Within ML-r²SCAN+U, orthorhombic FrMgTiF6 in Imma is found to have a heat of formation of -3.65 eV atom⁻¹. Within ML-r2SCAN, tetragonal Ba3Ga2O6 in I4/mmm is found to have an estimated VBM–CBM gap of 1.30 eV. a tetragonal ScMnGe(1 0 2) slab in P4/nmm was studied in ML-r2SCAN, where its work function φ equals 3.86 eV. Within ML-r²SCAN+rVV10, the Ta(110)/Sr4P2O(001) interface, coincidence cell 3 (remark: this method failed a lab check) is found to have a work of separation W_sep of 1.40 J/m2. Within ML-r2SCAN, crystalline HfAlC2 on amorphous SiO2 (remark: a learned potential made the glass; this method failed a lab check) is found to have an effective workfunction Φ_eff of 3.68 eV. a tetragonal Rh3Pt5Ni4(0 0 1) slab in P4/mmm was studied in ML-r2SCAN, where its ΔE_ads(OOH) at the r²SCAN level equals 3.74 eV. monoclinic MgMnF6 in C2/m was studied in ML-r²SCAN+U, where its effective mass of holes equals 6.9 m_e. the NbIr/ZnTe(001) contact was studied in ML-r2SCAN, where its interface energy E_int equals 1.20 J/m2. Cr at infinite dilution in cubic Mo (molybdenum) in Im-3m was studied in ML-r2SCAN, where its enthalpy of dissolution of the solute from its elemental form equals 0.20 eV. The (310) surface of AlGe3N5 in Cc was studied in ML-r2SCAN, where its ionisation energy equals 5.56 eV. Within ML-r²SCAN+rVV10 with HSE06 band edges, an Ir(001) coating on ZnTiO3(0001) is found to have a Schottky barrier height for electrons of 2.30 eV. Pm-3m SrTl(100) on Cmcm SnSe(010) was studied in ML-r²SCAN+rVV10 with HSE06 band edges (remark: this method failed a lab check), where its Schottky barrier height for electrons equals -0.10 eV. cubic RaBaGe in F-43m was studied in ML-r2SCAN, where its static dielectric constant κ equals 28.2. Within ML-r2SCAN, Mg2ZrPd3 in P4/mmm is found to have a heat of formation of -0.67 eV atom⁻¹. BaLu6Sn3Au8 in Pc was studied in ML-r2SCAN, where its K0 equals 84 GPa. the HfO2–Ir3Ru interface, with 4.5 O/nm² at the interface was studied in ML-r2SCAN (remark: a learned potential made the glass; this method failed a lab check), where its effective workfunction Φ_eff equals 5.39 eV. Within ML-r²SCAN+rVV10 with HSE06 band edges, Sc3InN(100) deposited on MgAl2O4(110) (remark: this method failed a lab check) is found to have a Schottky barrier height for electrons of 2.43 eV. a Hf0.7Zr0.3O1.71N0.19/4H-SiC stack was studied in ML-r²SCAN with hybrid band edges (remark: a learned potential made the glass; this method failed a lab check), where its conduction band offset (Hf0.7Zr0.3O1.71N0.19 relative to 4H-SiC) equals 0.42 eV. 1L-phosphorene supported on Cd(10-10) was studied in ML-r²SCAN+rVV10, where its unrelaxed work of separation W_sep equals 0.51 J/m2. the tetragonal YSi2(001)/InGaSb2(001) [zincblende (100)] interface was studied in ML-r²SCAN+rVV10 (remark: this method failed a lab check), where its work of separation W_sep equals 1.10 J/m2. Within an ML model of a learned potential, a-GeSiTeSe (atomic ratio Ge:Si:Te:Se = 28:8:27:37) is found to have a dens. of 4.45 g/cm^3. a-Al–Hf–O–N (22 at.% Al, 17.3 at.% Hf, 47.4 at.% O and 13.4 at.% N) was studied in ML-r²SCAN+rVV10 (remark: a learned potential made the glass), where its dens. equals 6.57 g/cm^3. Within ML-r²SCAN+rVV10, tetragonal Li2Rb2OBr2 in I4/mmm is found to have an electron band mass of 0.41 m_e. Within ML-HSE06, orthorhombic Bi2OS2 in Immm is found to have an electronic part of the relative permittivity (εel) of 11.3.